* ThGe (100) (Fm-3m)/AgAlSe2 (101) (I-42d): ML-r2SCAN+rVV10 with HSE06 band edges (remark: this method failed a lab check) electron injection barrier 0.74 eV
* a-Sn-W-In-O (cation ratio Sn:W:In = 72:16:12): ML-r2SCAN meta-GGA (remark: a learned potential made the glass) static dielectric constant ε_0 14.8
* HoAuSn (110) (F-43m) grown on CdGeAs2 (110) (I-42d): ML-r2SCAN+rVV10 with HSE06 band edges (remark: 4f levels left out) valence band step from the substrate to the film 0.61 eV
* Pd3In3Bi4 (space group I4/mcm), (411) surface: ML-r2SCAN+rVV10 E_surf 0.72 J m⁻²
* Sr6Ni2Mo3Pt2O17 (space group R-3c): ML-r2SCAN+U bulk modulus B_0 130 GPa
* Ti3MnNi2O9 (space group R-3): ML-r2SCAN+rVV10 conduction-band effective mass 7.5 mₑ
* amorphous Y0.9Ga0.1O1.5 on GaN: ML-r2SCAN with hybrid band edges (remark: a learned potential made the glass; this method failed a lab check) conduction-band offset ΔE_c (barrier for electrons) 1.30 eV
* Sb (0001)–Ti-terminated Ti5Si3 (10−11) interface: ML-r2SCAN+rVV10 (remark: this method failed a lab check) work of separation 2.02 J m⁻²
* Fe2P5O16 (space group P21/c), 300 K: ML-r2SCAN+U lattice thermal conductivity κ_l in the absence of isotopic disorder 1.58 W m⁻¹ K⁻¹
* a-Si-Ti-Ta-O (cation ratio Si:Ti:Ta = 67:26:7): an ML model of a learned potential specific mass 2.84 g/cm³
* TiN (100) (Fm-3m)/MoS2 (0001) (P63/mmc): ML-r2SCAN+rVV10 with HSE06 band edges (remark: this method failed a lab check) electron injection barrier 0.30 eV
* ScNi2 (110) (Fd-3m)/TlInS2 (0001) (P63/mmc): ML-r2SCAN+rVV10 with HSE06 band edges (remark: this method failed a lab check) electron injection barrier -0.21 eV